Q: What does ML-hybrid DFT (HSE06) give for Si on Ag's site in Ag2SnSiTe4 in Fmm2 (remark: further charges may be stable)?
A: The donor level (0/1+) above Ev is 0.73 eV.

Q: What does ML-HSE06 + spin-orbit coupling give for InxGa1−xAs (x = 0.8125)/In0.125Ga0.875As0.6875Sb0.3125 on AlAs(001) (remark: this method failed a lab check)?
A: The conduction band offset ΔEc (positive if lower in In0.8125Ga0.1875As) is 0.51 eV.

Task: estimate the ML-hybrid DFT (HSE06) result for LiHfF6 in C2/m.
Answer: estimated Eg 2.92 eV

Task: estimate the ML-r²SCAN and HSE06 result for K2Zn5As4 in Cmcm.
Answer: high-frequency dielectric constant ε∞ 10.3

Task: estimate the ML-DFT (r2SCAN) result for the (010) surface of RuTeS in Pbca.
Answer: E_vac − E_VBM 4.88 eV

Task: estimate the ML-DFT (r2SCAN) result for melt-quenched amorphous SiMgOxNy (Si:Mg = 91:9, O:N = 69:31) (remark: a learned potential made the glass).
Answer: static relative permittivity 5.76

Q: What does ML-DFT (r2SCAN) give for melt-quenched amorphous Al0.4Hf0.33Si0.14Zr0.13O1.8 (remark: a learned potential made the glass)?
A: The static relative permittivity is 12.7.

Task: estimate the ML-r²SCAN+rVV10 with HSE06 band edges result for the B2 HoMg(110)/orthorhombic BiVO4(010) interface (remark: this method failed a lab check; 4f levels left out).
Answer: electron injection barrier 0.31 eV

Task: estimate the ML-r²SCAN with HSE06's shift result for melt-quenched amorphous SiAlOxNy (Si:Al = 60:40, O:N = 75:25) (remark: a learned potential made the glass; this method failed a lab check).
Answer: estimated Tauc optical gap 5.62 eV

Task: estimate the ML-DFT (r2SCAN) result for the (201) surface of HgPdRh2O6 in C2.
Answer: E_vac − E_VBM 5.48 eV

Task: estimate the ML-hybrid DFT (HSE06) result for AgPdSbS3 in P2_12_12_1.
Answer: estimated Eg 1.58 eV

Task: estimate the ML-DFT (r2SCAN) result for the (10-11) surface of Ti6Al7 in R-3m.
Answer: surface energy 1.81 J m⁻²

Task: estimate the ML-r²SCAN+rVV10 with HSE06 band edges result for the Rb vacancy (V_Rb) in Rb4Ce2(P2Se6)3 in R3m (remark: further charges may be stable).
Answer: acceptor level (1−/0) above Ev 0.70 eV

Task: estimate the ML-r²SCAN+rVV10 result for melt-quenched amorphous Ge0.06Te0.94 (remark: a learned potential made the glass).
Answer: ΔE_form 0.12 eV atom⁻¹

Task: estimate the ML-r²SCAN+rVV10 with HSE06 band edges result for the rhombohedral Pt3Te4(0001)/γ-Bi2MoO6(110) interface (remark: this method failed a lab check).
Answer: electron injection barrier 0.87 eV

Q: What does ML-DFT (r2SCAN) give for the (001) surface of ZnHfTa2O8 in P2?
A: The surface energy is 1.31 J m⁻².

Q: What does ML-DFT (r2SCAN) give for the (20-1) surface of YScSi2O7 in C2?
A: The E_vac − E_VBM is 7.18 eV.

Task: estimate the ML-DFT (r2SCAN) result for RhPb2 on 3C-SiC(110).
Answer: γ_int 1.87 J m⁻²

Task: estimate the ML-DFT (r2SCAN) result for Si/Ti site exchange in SrTiSiS5 in P2_1/c (charge: 0).
Answer: close anti-site pair energy 1.71 eV

Task: estimate the ML-r²SCAN+rVV10 with HSE06 band edges result for the cubic HfRu(110)/monoclinic TiS3(001) interface, lattice match 2 (remark: this method failed a lab check).
Answer: electron injection barrier 0.03 eV

Q: What does ML-r²SCAN+rVV10 with HSE06 band edges give for Fe(110) in contact with BeAl2O4(100)?
A: The electron injection barrier is 4.70 eV.

Q: What does ML-DFT (r2SCAN) give for PdAg5Al2 in Cmmm?
A: The Drude plasma frequency calculated with r2SCAN is 6.78 eV.

Q: What does ML-DFT (r2SCAN) give for melt-quenched amorphous Nb0.63W0.15Ti0.12Si0.1O2.465 (remark: a learned potential made the glass)?
A: The static relative permittivity is 17.7.

Q: What does ML-r²SCAN with HSE06 band edges give for Bi on the Si site (Bi_Si) in BiSiBO5 in P3_1 (remark: further charges may be stable)?
A: The acceptor level (1−/0) above Ev is 1.73 eV.

Task: estimate the ML-r²SCAN+rVV10 with HSE06 band edges result for an orthorhombic InGaN2(010) [wurtzite (10-10)]/rhombohedral Bi2GeTe4(0001) heterostructure.
Answer: valence band offset ΔEv (positive if lower in Bi2GeTe4) -0.65 eV

Task: estimate the ML-DFT (r2SCAN) result for the (110) surface of ordered Hf0.75Ti0.25C in Pm-3m.
Answer: work function 3.90 eV

Task: estimate the ML-DFT (r2SCAN) result for the (11-2) surface of Co12Ni9Ge16Ru2 in C2/m.
Answer: ΔE_CO* (r2SCAN) -2.18 eV

Task: estimate the ML-DFT (r2SCAN) result for the (112) surface of MgSeO4 in I41/a.
Answer: surface energy 0.52 J m⁻²

Q: What does ML-r²SCAN+rVV10 give for the (11-20) surface of MnSbS2 in R-3m?
A: The work function is 4.78 eV.

Q: What does ML-DFT (r2SCAN) give for amorphous Ni74Bi18Al5Zr3 oxide (remark: a learned potential made the glass)?
A: The static relative permittivity is 16.0.

Q: What does ML-DFT (r2SCAN) give for Fr3Rb2IO6 in C2/m?
A: The formation energy is -1.26 eV atom⁻¹.

Q: What does ML-G0W0 with spin-orbit coupling give for LiZnBeGaS4 in Pc?
A: The estimated Eg is 4.87 eV.